Task: estimate the ML-r2SCAN result for amorphous Zn52S24Sn24 oxide (remark: a learned potential made the glass).
Answer: zero-frequency dielectric constant 11.2

Q: What does ML-r2SCAN on a learned potential's paths give for Sr vacancy migration in Sr₃Ti₂O₇ (space group #139) (ion charge: 2, path: the easiest)?
A: The migration energy is 1.81 eV.

Task: estimate the ML model of a dielectric-dependent hybrid + SOC result for β-Al0.75Ga1.25O3/β-In0.5Ga1.5O3 on β-Ga2O3(010) (remark: this method failed a lab check).
Answer: valence-band offset (β-Al₀.₇₅Ga₁.₂₅O₃ minus β-In₀.₅Ga₁.₅O₃) -0.02 eV

Q: What does ML-r2SCAN give for HfO₂ covered by CoTi (remark: a learned potential made the glass)?
A: The work of adhesion W_ad for rigid separation is 3.41 J m⁻².

Q: What does ML-HSE06 give for C replacing N (C_{N}) in Li₉CaFeSeN₄ (space group #109) (remark: further charges may be stable)?
A: The ε(+/0) − E_v is 0.55 eV.

Q: What does ML-r2SCAN give for V11Fe (space group Immm)?
A: The plasma energy ħω_p is 5.30 eV.

Q: What does ML-G0W0 with spin-orbit coupling give for La₉InGe₃S₂₁ (space group #146)?
A: The estimated electronic band gap is 3.15 eV.

Task: estimate the ML-r2SCAN result for Y₂Sc₄O₉ (space group #194).
Answer: ε_∞ 4.08

Q: What does ML-r2SCAN give for a (0 1 0)-oriented Y₂Pd₅Pt surface (space group #55)?
A: The WF is 4.18 eV.

Task: estimate the ML-HSE06 result for Mg replacing Y (Mg_{Y}) in YSi₃N₅ (space group #19) (remark: further charges may be stable).
Answer: ε(0/-) − E_v 0.98 eV

Task: estimate the ML-r2SCAN result for a neutral missing As atom (V_{As}) in B₃AlAs₄ (space group #11) (at the As-rich extreme).
Answer: E_form 3.80 eV

Task: estimate the ML-r2SCAN+rVV10 result for a (0001)-oriented LiPbYCl₆ surface (space group #163).
Answer: specific surface energy 0.19 J m⁻²

Task: estimate the ML-r2SCAN result for La₃AgSiSe₇ (space group #173).
Answer: m_e* 0.98 m0

Task: estimate the ML-DD-RSH-CAM result for N replacing O (N_{O}) in UB₆O₁₂ (space group #2) (remark: further charges may be stable).
Answer: ε(0/-) − E_v 4.35 eV

Task: estimate the ML-r2SCAN result for CaNdSi₂NiGe (space group #62).
Answer: plasma energy ħω_p 2.89 eV

Task: estimate the ML-r2SCAN result for TiB on InAlAs2(001).
Answer: specific interface energy γ_i 1.18 J m⁻²

Q: What does ML-r2SCAN+rVV10 give for glassy Ti₀.₄₈Hf₀.₃₇Sr₀.₁₅O₁.₈₅ (remark: a learned potential made the glass)?
A: The E_form is -3.51 eV/atom.

Task: estimate the ML-r2SCAN with HSE06 band edges result for a Co₂B contact on c-BN(110) (remark: this method failed a lab check).
Answer: E_c − E_F at the interface 2.94 eV

Q: What does ML-r2SCAN give for HfO₂ covered by crystalline Al₃Ti (remark: a learned potential made the glass; this method failed a lab check)?
A: The effective gate work function φ_m,eff is 3.58 eV.

Task: estimate the ML-r2SCAN+rVV10 result for glassy Te₀.₆₇Ca₀.₃₃OxNy (N/(N+O) = 0.55) (remark: a learned potential made the glass).
Answer: mass density 4.53 g/cc

Q: What does ML-r2SCAN give for a (1 0 0)-oriented NbFe₅ surface (space group #65)?
A: The WF is 4.67 eV.

Q: What does ML-r2SCAN give for Sm₂AgSi (space group #36)?
A: The heat of formation is -0.56 eV/atom.

Q: What does ML-r2SCAN+rVV10 give for the (331) surface of ZnS (space group F-43m)?
A: The E_vac − E_VBM is 6.19 eV.

Q: What does ML-r2SCAN give for Cr-doped Rh at 450 K?
A: The grain-boundary segregation free energy ΔG_seg is -0.11 eV.

Q: What does ML-r2SCAN give for a HfSn contact on AlGaN₂(101̄0)?
A: The specific interface energy γ_i is -0.05 J m⁻².

Q: What does ML-r2SCAN with HSE06 band edges give for Mg on In's site in InPS4 (space group I-4) (remark: further charges may be stable)?
A: The ε(0/-) − E_v is 0.74 eV.

Q: What does ML-r2SCAN+D4 give for a neutral missing S atom (V_{S}) in ZnS₂ (space group #2) (at the S-rich extreme)?
A: The E_form is 0.50 eV.

Task: estimate the ML-r2SCAN result for ZrO₂ covered by crystalline AuRu (remark: a learned potential made the glass).
Answer: work of adhesion W_ad for rigid separation 1.13 J m⁻²

Task: estimate the ML-r2SCAN result for the platinum–calcium anti-site defect pair in Ca₄PtIn (space group #15) (charge: 0).
Answer: total energy change on exchanging the positions of two nearby atoms 2.49 eV

Task: estimate the ML-r2SCAN result for Sr₂Au₃P (space group #25).
Answer: estimated electronic band gap 0.00 eV

Task: estimate the ML model of a dielectric-dependent hybrid + SOC result for the LaGaO₃/PbZrO₃ interface (substrate: KTaO₃(001)) (remark: this method failed a lab check).
Answer: conduction-band offset (PbZrO₃ minus LaGaO₃) -1.52 eV

Task: estimate the ML-r2SCAN+rVV10 result for the sulfur–tungsten anti-site defect pair in WS₂ (space group #160) (charge: 0).
Answer: total energy change on exchanging the positions of two nearby atoms 9.77 eV